Estimates, from a fitted model

For each compound: ML-estimated direct bandgap [electron-volts]; ML-estimated band gap [eV]; ML-estimated static permittivity
YWN3 (R3c), 2.29 1.66 26.6
Cs2AgBiI3.44Br2.56, 2.20 2.07 12.5
Sr2Cu3F10, 4.85 4.31 6.2
IF3 (iodine trifluoride), 3.80 3.13 5.3
Na5Cd2BiI4Cl8, 3.74 2.87 9.1
Sn2SbS1.93Se0.07I3, 1.55 1.60 36.3
Ta4H2O11 (R-3c), 4.34 4.04 36.3
Hf0.5N0.25O1.5Ta0.75, 1.57 1.23 18.4
Sn0.88Zr0.005Sb0.09As0.01Te (R3m), 0.17 0.38 114
Ta0.2Ti0.8P0.5O1.5, 1.01 0.54 25.2
Rb2PtO2, 2.81 2.05 9.6
TiIrBi, 1.82 1.47 27.6
I2O7, 3.20 3.11 7.6
RbYO3, 4.51 4.33 11.5
Ba3Mn6Nd2O16Ti2, 2.15 2.16 28.1
As4O, 1.68 1.48 14.7
BaDyCuSe3, 2.14 1.96 13.6
Ti0.203Sn0.812S2, 1.92 1.60 25.6
Al2PI9, 2.63 2.59 5.7
TeAs1.58Se0.3705S0.0195, 0.42 0.73 117
CoSi3Sb3, 0.78 0.67 28.9
RbBa2Br5, 6.08 6.13 8.1
Li2GeN2, 4.68 4.04 9.8
GaGe0.01As0.99, 1.50 1.38 13.0